Machine-learning estimates, not calculations

Crystal & Method & Remark & Result \\
\hline
Ni$_{3}$P(110) covered by ScSb(100) & ML-estimated r²SCAN+rVV10 & - & work of separation per unit area 1.9 J m-2 \\
Er$_{2}$O$_{2}$Se(0001) covered by NiSb$_{2}$(101) & ML-estimated r²SCAN+rVV10 & this method failed a lab check: work of separation & work of separation per unit area 0.59 J m-2 \\
Sr(111)–Nb-ended aluminium diboride-type NbB$_{2}$(0001) interface & ML-estimated r²SCAN+rVV10 & this method has passed no lab check, and failed one on pairs that react & interface separation energy 1.9 J m-2 \\
ZnV$_{2}$O$_{6}$(10$\bar{1}$) covered by Mo$_{2}$C(101) & ML-estimated r²SCAN+rVV10 & this method failed a lab check: work of separation & work of separation per unit area 2.1 J m-2 \\
SrMg$_{2}$Bi$_{2}$(0001) covered by NbC(100) & ML-estimated r²SCAN+rVV10 & this method failed a lab check: work of separation & work of separation per unit area 0.93 J m-2 \\
TiS$_{2}$(0001) covered by SrS(100) & ML-estimated r²SCAN+rVV10 & - & work of separation per unit area 0.44 J m-2 \\
tetragonal GeO$_{2}$(100) covered by V$_{3}$B$_{2}$(100) & ML-estimated r²SCAN+rVV10 & this method failed a lab check: work of separation & work of separation per unit area 3.42 J m-2 \\
TaN(11$\bar{2}$0) [P$\bar{6}$2m] covered by Sn(110) & ML-estimated r²SCAN+rVV10 & - & work of separation per unit area 1.2 J m-2 \\